These calculated values have been blurred a little, so none is exact.

Our approximate r²SCAN estimate of the upper bound on the migration barrier (in all three dimensions) for F migration by the interstitial mechanism in TiO2 (P42/mnm, rutile, charge -1) (remark: In r2SCAN a form with the displaced host atom further from the guest, or the host further rearranged, lies up to 0.2 eV below the lowest compact form) is 1.11 eV.
Using approximate HSE, we find that the migration barrier (along [1 0 1]) for arsenic interstitial migration in monoclinic ZrO$_2$ (charge state +5) is 1.92 eV.
The approximate HSE number for the metastable transition level below conduction band (+4/+3) of carbon replacing oxygen neighboring a vacant oxygen site (CO–VO) in Hf1 O4 Zr1 (Pc, modeled as an ordered alloy) is about 3.57 eV.
The approximate r2SCAN+rVV10 with HSE06 band edges conduction offset (film less substrate) for the cubic AlAs (110)/cubic CaO (100) interface is about -1.23 eV.
